Rough figures, taken from calculations and perturbed at random

Calculations on the Hf_Al-Zn_Al complex in α-Al2O3 (space group R-3c) with approximate HSE06 yield a ε(0/-1) above the valence band maximum of 6.98 eV.
Calculations on a C atom occupying an O site paired with N in place of one O atom in polar orthorhombic HfO2 (space group Pca21) with approximate HSE06 (remark: C_O–N_O(+5) may not be converged) yield a position of the +5/+3 level above the VBM of 1.94 eV.